ML-r²SCAN gives Hf3ZrSc12Ir32 (Cmcm) a cohesive energy (E_coh) of 7.2 eV/atom.